Estimated by a model fitted to DFT

Formula; Symmetry; System; Method; Remark; Result
monoclinic zirconium oxide; -; substitutional S impurity at the O site complexed with the Fe interstitial (S_O–Feᵢ); surrogate DFT-HSE06; -; binding energy of the complex for n-type limit, EF = Ec (positive = bound) 0.55 eV
zinc-blende carborundum; -; H interstitial complexed with the N interstitial (Hᵢ–Nᵢ); ML-estimated DFT-HSE06; -; binding energy of the complex for (Hᵢ–Nᵢ)⁺ from Hᵢ⁺ + Nᵢ⁰ (positive = bound) 1.78 eV
m-hafnium dioxide; -; hafnium divacancy (V_Hf–V_Hf); ML-estimated DFT-HSE06; shallow levels aren't counted; ε(0/2-) − Ev 1.73 eV
cubic diamond (carbon); -; substitutional Ge atom complexed with the K interstitial (Ge_C–Kᵢ); ML-predicted DFT-HSE06; shallow levels aren't counted; ε(+/-) − Ev 5.26 eV
diamond cubic Si; Fd-3m; Sc on Si's site next to interstitial N; surrogate DFT-HSE06; -; binding energy of the complex for (Sc_Si–Nᵢ)⁰ from Sc_Si⁻ + Nᵢ⁺ (positive = bound) 1.41 eV
aluminium nitride (AlN); -; vacancy-mediated I diffusion on the N sublattice, q = +3; ML-DFT-r2SCAN; -; migration barrier 4.58 eV
ordered Hf₀.₅Zr₀.₅O₂; Pc, monoclinic; Iᵢ migration, ordered ferroelectric, q = +3; ML-DFT-HSE06; -; migration barrier 1.62 eV
indium gallium zinc oxide (InGaZnO₄); P2/m, monoclinic; gallium divacancy (V_Ga–V_Ga), ordered alloy; ML-DFT-HSE06; shallow levels aren't counted; ε(2-/3-) − Ev 1.99 eV
α-aluminium oxide; -; substitutional C impurity at the O site complexed with an Al monovacancy (C_O–V_Al); ML-predicted DFT-HSE06; -; binding energy of the complex for neutral pair from neutral constituents (positive = bound) 7.72 eV
gallium(III) nitride (GaN); -; substitutional C impurity at the Ga site complexed with the F interstitial (C_Ga–Fᵢ); surrogate DFT-HSE06; -; binding energy of the complex for (C_Ga–Fᵢ)⁰ from C_Ga⁺ + Fᵢ⁻ (positive = bound) 1.48 eV
low quartz (silicon dioxide); -; substitutional B impurity at the Si site complexed with a substitutional Na impurity at the Si site (B_Si–Na_Si); surrogate DFT-HSE06; shallow levels aren't counted; Ec − ε(3-/4-) 2.4 eV
lanthanum aluminum oxide (LaAlO₃); R3̄c, rhombohedral; Geᵢ migration, rhombohedral, q = +4; ML-DFT-r2SCAN; -; migration barrier 1.74 eV